Surrogate-model predictions

## Im-3m Nb(111) on Fm-3m ScN(100)
ML-estimated r2SCAN+rVV10 results
remark: this method failed a lab check: work of separation
ideal work of separation (W_sep): 2.4 J/m2

## RbO(011)/BaCu2O2(100) interface
ML-estimated r2SCAN+rVV10 results
ideal work of separation (W_sep): 0.52 J/m2

## Pnnm PtGe2(110) on Pm-3m HoRh(111)
ML-estimated r2SCAN+rVV10 results
ideal work of separation (W_sep): 3.14 J/m2

## Sb2S3(100)/SrNb2O6(010) interface
ML-estimated r2SCAN+rVV10 results
ideal work of separation (W_sep): 0.6 J/m2